| Formula | Space group | Case | Functional | Remark | Result |
|---|---|---|---|---|---|
| largely disordered PtSc on amorphous HfO2 | - | - | ML-r2SCAN | a learned potential made the glass | unrelaxed work of separation 4.0 J/m² |
| β-Al0.25In0.25Ga1.5O3/β-Al0.75Ga1.25O3 on β-In0.25Ga1.75O3(010) | - | - | an ML model of a dielectric-dependent hybrid+SOC | this method failed a lab check | conduction-band offset (β-Al0.75Ga1.25O3 minus β-Al0.25In0.25Ga1.5O3) 0.7 eV |
| PaLaO4 | P4/mmm | - | ML-r2SCAN | - | incompressibility 196 GPa |
| Ni2CaO4 | I41/a | temperature: 300 K | ML-r2SCAN+U | - | isotope-pure lattice thermal conductivity (LTC) 12 W/m-K |
| Zn4Sb6P3I3O10 | P-1 | - | ML-r2SCAN+U+rVV10 | - | incompressibility 27 GPa |
| Sc3Rh3Ir7Si5 | P63/mmc | neutral Rh vacancy, Rh-rich | ML-r2SCAN | - | E_f 1.6 eV |
| In0.25Ga0.75Sb/Zn0.8125Cd0.1875Te on InAs(001) | - | - | ML-HSE06+SOC | this method failed a lab check | conduction-band offset (Zn0.8125Cd0.1875Te minus In0.25Ga0.75Sb) 0.6 eV |
| Ba4Si3Sn8Pd5 | C2 | - | ML-r2SCAN | - | intraband plasma frequency 3.0 eV |
| In | I4/mmm | dilute-limit Bi incorporation | ML-r2SCAN | - | solution energy relative to the elemental solute 0.4 eV |
| V3KSe3 | P21/m | - | ML-r2SCAN | - | formation energy from the elements -1.0 eV atom⁻¹ |
| ordered AlSb0.5P0.5 | I-42d | - | ML-r2SCAN | - | high-frequency dielectric constant 9 |
| FeMgLi8 | R-3m | - | ML-r2SCAN | - | formation energy from the elements 0.1 eV atom⁻¹ |